NH6AsO4 (I-42d); ML-r²SCAN (remark: without LO-TO splitting); highest Γ-point phonon frequency 3333 cm^-1
Li$_3$PO$_4$(010) covered by Al(001); ML-r²SCAN+rVV10 with HSE06 band edges; electron Schottky barrier 3.69 eV
CaO$_3$Sr$_2$ (P$\bar{3}$m1, #164), chlorine-for-oxygen substitution, in the growth that favours it most; ML-r²SCAN with HSE06 band edges (remark: further charges may be stable); defect formation energy at mid-gap -0.02 eV
WS$_2$ monolayer contacted by Fe(100); ML-r²SCAN+rVV10; work of separation without relaxation 1.12 J m⁻²